Rough figures, taken from calculations and perturbed at random

approximate HSE predicts that the Mg_Al–Mg_Al center in AlN has a binding energy E_b (Mg_Al (q = 0) + Mg_Al (q = 0) + h⁺ → (Mg_Al-Mg_Al) (q = +1), positive means attraction) of 0.53 eV.
approximate HSE gives the Fᵢ–Zn_In center in bixbyite In₂O₃ (remark: Zn_In–F_i(+1) can rearrange into a lower defect; Zn_In–F_i(0) can rearrange into a lower defect; the host may rearrange around Zn_In–F_i(0); Zn_In–F_i can rearrange into a lower defect) a charge-state transition level (1+/0) referenced to the VBM of 0.33 eV.
approximate r²SCAN predicts that diffusion of interstitial Ta in GaN (q=+2, unpaired electrons: 1) has a (0 0 1) in-plane migration barrier of 0.95 eV.
approximate HSE gives the Mg_Si–Ga_Si center in alpha-quartz SiO₂ [P3₂21, #154] (remark: the host may rearrange around Mg_Si(0)) a binding energy E_b (Ga_Si (q = 0) + Mg_Si (q = 0) → (Ga_Si-Mg_Si) (q = 0), positive means attraction) of 2.51 eV.
approximate HSE gives the V_N–C_N center in c-BN (remark: C_N–v_N can rearrange into a lower defect) a charge-state transition level (0/1-) under the CBM of 0.64 eV.
approximate HSE gives Oᵢ in beta-Ga₂O₃ [C2/m, #12] a charge-state transition level (0/2-) referenced to the VBM of 3.44 eV.
approximate HSE gives the Zr_Hf–Ba_Hf center in monoclinic HfO₂ (remark: the host may rearrange around Ba_Hf–Zr_Hf(0); the host may rearrange around Ba_Hf(0)) a binding energy E_b (Ba_Hf (q = 0) + Zr_Hf (q = 0) → (Ba_Hf-Zr_Hf) (q = 0), positive means attraction) of -0.18 eV.
approximate r²SCAN predicts that diffusion of interstitial As in ZnSe (q=-1) (remark: In r2SCAN, at the highest saddle, a mostly filled level lies 0.18 eV above the host's conduction edge, so with that method's gap the defect may not hold this charge there) has an E_m (3D) of 0.72 eV.
approximate r²SCAN predicts that diffusion of interstitial H in bulk 2H-WS₂ [P6₃/mmc, #194] (q=+1) has a (0 0 1) in-plane migration barrier of 0.39 eV.
approximate HSE predicts that the Sr_Hf–N_O center in HfZrO₄ [Pc, #7] (alloy with ordered site occupancy) has a binding energy E_b (N_O (q = +4) + Sr_Hf (q = -2) → (N_O-Sr_Hf) (q = +2), positive means attraction) of 1.77 eV.
approximate HSE gives Be on Si's site next to Ti on Si's site in 4H-SiC [P63mc] a binding energy E_b (Fermi level at the conduction band minimum, positive means attraction) of -0.15 eV.
approximate HSE predicts that Cr migration by the interstitial mechanism in ZrO2 [P21/c] (monoclinic, charge +3, unpaired electrons: 3) has an E_m along [1 0 1] of 2.43 eV.
approximate HSE predicts that B_Si in HfSiO₄ [I4₁/amd, #141] has an acceptor ionization energy (0/1-) of 1 eV.
approximate HSE predicts that the V_Mo–Cl_S center in 2H-MoS₂ has a charge-state transition level (1-/2-) referenced to the VBM of 0.1 eV.
approximate HSE gives the S_C–Mg_C center in cubic diamond (C) a binding energy E_b (Mg_C (q = -1) + S_C (q = +1) → (Mg_C-S_C) (q = 0), positive means attraction) of 6.09 eV.
approximate r²SCAN predicts that vacancy-assisted diffusion of substitutional Cr on Pt sites in Pt (remark: In r2SCAN the guest polarises the host, so that the supercell has 14 Bohr magnetons at the lowest form, and 8 at the saddle) has an E_m (3D) of 0.9 eV.
approximate HSE predicts that the Cuᵢ–C_O center in alpha-Al₂O₃ [R3̄c, #167] (remark: a level of C_O–Cu_i may be missing) has a binding energy E_b (C_O (q = -1) + Cuᵢ (q = +1) → (C_O-Cuᵢ) (q = 0), positive means attraction) of 1.69 eV.
approximate r²SCAN predicts that diffusion of interstitial F in Ag has an E_m (3D) of 0.24 eV.
approximate HSE predicts that the V_Ge–P_Ge center in alpha-quartz GeO₂ (remark: P_Ge–v_Ge can rearrange into a lower defect; v_Ge can rearrange into a lower defect) has a binding energy E_b (P_Ge (q = +1) + V_Ge (q = -2) → (P_Ge-V_Ge) (q = -1), positive means attraction) of 2.04 eV.
approximate r²SCAN gives W migration by the interstitial mechanism in YOF [R-3m] (rhombohedral, charge +6) (remark: r2SCAN's barrier changed by -1.82 eV from the smaller supercell to the larger, so it may not be converged in the cell's size; In r2SCAN another form that isn't compact lies up to 0.2 eV below the one that the barrier counts from; In r2SCAN the search met a form with two or more host atoms on other elements' sites, 4.0 eV under the path's top; The r2SCAN search in 96 sites also met a path whose top is at only about 1.3 eV; The lowest form's or the saddle's largest moves, in the smaller cell and then in HSE06, add up to over 0.8 Å, so HSE06's value is less sure) a (0 0 1) in-plane migration barrier of 1.29 eV.
approximate HSE predicts that the N_Ge–Ga_Ge center in Ge has a charge-state transition level (1-/2-) referenced to the VBM of 0.69 eV.
approximate HSE predicts that La_Zr in zircon-type ZrSiO₄ has a charge-state transition level (1+/0) referenced to the VBM of 0.1 eV.
approximate HSE gives the Hᵢ–Ge_Y center in cubic Y₂O₃ a charge-state transition level (2+/0) under the CBM of 2.51 eV.
approximate HSE predicts that diffusion of interstitial Li in hexagonal La₂O₃ [P3̄m1, #164] (q=+1) (remark: The lowest form's or the saddle's largest moves, in the smaller cell and then in HSE06, add up to over 0.8 Å, so HSE06's value is less sure) has a (0 0 1) in-plane migration barrier of 0.11 eV.